Compound	Space group	Method	Poisson ratio (ν)
BaAg₄B₂Au₇	P4̄2m, no. 111	ML-r2SCAN meta-GGA	0.394
KGaS₂	C2/c, no. 15	ML-r2SCAN+rVV10	0.276
GeTe₂	P2₁/c, no. 14	ML-r2SCAN+rVV10	0.274
Zn₃Cu₉As₈N₁₆	I4/mmm, no. 139	ML-r2SCAN meta-GGA	0.320
Sr2ZnSn2	C2/m	ML-r2SCAN meta-GGA	0.209
Sc₂AlCrO₆	C2/c, no. 15	ML-r2SCAN meta-GGA	0.298
Ti₅La₃	Pm3̄m, no. 221	ML-r2SCAN meta-GGA	0.313
Ca3Al11Ni4Ir2Pt2	I-4m2	ML-r2SCAN meta-GGA	0.298